Predictions of a model fitted to DFT for known or invented materials (not calculations).

- melt-quenched amorphous tin zirconium germanium oxide (Zr/(Sn+Zr+Ge) = 0.1, Ge/(Sn+Zr+Ge) = 0.07): ML-r²SCAN+rVV10 (remark: a learned potential made the glass) formation energy per atom -1.9 eV per atom
- amorphous Sb95Sc5 oxynitride with 33% N: ML-r2SCAN (remark: a learned potential made the glass) predicted E_gap (incl. tail states) 2.0 eV
- ThTiSe4 homobilayer: ML-r²SCAN+rVV10 (remark: this method failed a lab check) separation work 0.30 J/m²
- Ba3Cu2SiPbS7 [P-1]: ML-G0W0 with spin-orbit coupling predicted electronic band gap 2.7 eV
- Nb3Ga2/ZnS (110) interface: ML-r²SCAN with HSE06 band edges (remark: this method failed a lab check) φBn 1.3 eV
- Sr2Au2Sn [Pmn2_1]: ML-r2SCAN modulus of rigidity (G) 21 GPa
- AlGaN (Al fraction 0.625)/InGaN (In fraction 0.0625) heterojunction, strained to GaN (0001): ML-HSE06+SOC (remark: this method failed a lab check) conduction band offset of In0.0625Ga0.9375N with respect to Al0.625Ga0.375N -0.9 eV
- Ir3Si2 [P4/mbm], (201) slab: ML-r2SCAN γ_surf 1.9 J/m²
- CrRu6Al5 [Cmmm]: ML-r2SCAN Drude plasma energy ħΩ_p 4.2 eV
- Cs2ThS3 [C2/m]: ML-r2SCAN me* 0.8 m0
- SrSi(SO4)2 [P-3]: ML-HSE06 predicted electronic band gap 7.3 eV
- Bi2SeS2 [R-3m]: ML-r²SCAN+rVV10 mh 0.8 m0
- LuSn on amorphous Al2O3: ML-r2SCAN (remark: a learned potential made the glass; this method failed a lab check) WF_eff 3.5 eV
- Cr9In8W3O48 [P21/m], (10-1) surface, from the bulk band edges: ML-HSE06 valence band maximum below the vacuum level 9.2 eV
- K4PaNp3S8 [R-3m], (01-12) slab: ML-r2SCAN r²SCAN adsorption energy of CH3 0.6 eV
- Sr (001)–ZrSi2 (001) interface: ML-r²SCAN+rVV10 (remark: this method failed a lab check) work of interfacial separation per unit area 1.6 J/m²
- Hf3PdAl3Sn2 [P-62m]: ML-r2SCAN bulk elastic modulus 120 GPa
- CaMg2Ti3Al6O18 [P2/m]: ML-r²SCAN+rVV10 bulk elastic modulus 165 GPa
- NaScHBP2O9 [P-1]: ML-r2SCAN me* 21 m0
- Y4AlGe8 [Pmm2], interchange of one Al atom and one Ge atom, charge: 0: ML-r2SCAN formation energy of a pair of neighbouring anti-site defects 0.4 eV
- MgRuTeO6 homobilayer: ML-r²SCAN+rVV10 (remark: this method failed a lab check) separation work 0.44 J/m²
- Tl5Sn5Pt8 [C2/m]: ML-r2SCAN E_f -0.3 eV per atom
- melt-quenched amorphous In0.55Sn0.23Mg0.19Si0.03Ox: ML-r²SCAN+rVV10 (remark: a learned potential made the glass) ρ 6.2 g/cm³
- melt-quenched amorphous Zn0.62Ga0.2Te0.18Ox: ML-r2SCAN (remark: a learned potential made the glass) low-frequency dielectric constant 14